Approximate values from a learned model for materials that may not exist:

ML-r2SCAN+rVV10 predicts that Rb2Cu2NpSe4 in C2/m has an average volume per atom of 25.8 Å³/atom.
ML-r2SCAN+rVV10 predicts that Bi3Ga12Sb in P4/mmm has an average volume per atom of 21.9 Å³/atom.